Values estimated by a neural network for known or invented materials (not first-principles results)

K2GeN2 (#72); ML-r2SCAN shifted to the HSE06 gap; photon energy at which the direct absorption coefficient reaches 10 μm⁻¹: 4.46 eV